Surrogate-model predictions

Formula & Space group & System & Theory & Complex binding energy (neutral pair from neutral constituents, energy released on pairing) [eV] \\
\hline
monoclinic hafnium(IV) oxide & P2$_1$/c & nearest-neighbor Y$_{Hf}$–V$_{Hf}$ pair & estimated HSE06 & 0.96 \\